In place of calculations or measurements, all entries below give a machine-learned model's estimate of what the named method would yield. Some random noise has been added.

The ML-estimated HSE06 value of the pairing energy (isolated neutral defects minus neutral pair, positive if bound) for Sn at a site normally held by Ge as a nearest neighbour of In on the Ge sublattice in SiGe, ordered as zinc blende (the real alloy is random) is 0.1 eV.
Checked the ML-estimated r2SCAN relaxed work of separation for an interface holding C at a coverage of 3/4 ML between K(110) and GaN(10-10) (wurtzite structure) (remark: not checked against measurements) and got 0.8 J/m2.
The ML-estimated r2SCAN number for the interface segregation energy of a single Ni interstitial at the interface of Ge(110) with an overlayer of Nb3Ge (remark: an idealized interface) is about -2.31 eV.
The ML-estimated r2SCAN functional places the interface segregation energy (referenced to the dopant inside the semiconductor, negative if the best interface site attracts it) for interstitial Hf at the boundary between Si(001) and a film of amorphous Sc0.9Al0.1O1.5 (remark: an idealized interface; a learned potential made the glass) at -4.0 eV.
Based on ML-estimated HSE06, the binding energy (neutral pair relative to its separate neutral parts, positive if bound) for the nearest-neighbour configuration of the Pt-on-Sn substitution and Al substituting for Sn in rutile SnO2 is estimated at 0.4 eV.
Based on ML-estimated HSE06, the attachment energy (one extra neutral interstitial joining a neutral cluster, positive if bound) for the complex formed when the Al interstitial joins a monovacancy with one Se substituted in its first shell in germanium is estimated at about 4.67 eV.
The ML-estimated HSE06 data give the neutral-state binding energy for a single Mo interstitial in the first coordination shell of Mn at an interstitial site in Ge as 1.8 eV.
